Machine-learning estimates, not calculations

ML-estimated r2SCAN+rVV10 predicts that Cmcm ScGe2(021) on P63/mmc V2AlC(0001) has a work of separation of 4 J/m².

ML-estimated r2SCAN+rVV10 predicts that Cmce KO(110) on Fm-3m HgF2(100) has a work of separation of 1.2 J/m².

ML-estimated r2SCAN+rVV10 predicts that cubic PbS(111) covered by hexagonal Hf(0001) (remark: this method failed a lab check: work of separation) has a work of separation of 2.8 J/m².

ML-estimated r2SCAN+rVV10 gives β′-TaRu(101) covered by rock-salt ErAs(100) a work of separation of 2.5 J/m².

ML-estimated r2SCAN+rVV10 predicts that P42/n Nb3Si(100) on Fm-3m YB12(100) has a work of separation of 4.5 J/m².

ML-estimated r2SCAN+rVV10 gives fcc Th(111) covered by bcc Cs(110) a work of separation of 0.4 J/m².

ML-estimated r2SCAN+rVV10 predicts that tetragonal CoSn2(110) covered by AlB2-type ThNi2(10-11) has a work of separation of 2.6 J/m².

ML-estimated r2SCAN+rVV10 gives tetragonal Ba2OTe(001) covered by tetragonal BaMoO4(001) a work of separation of 0.4 J/m².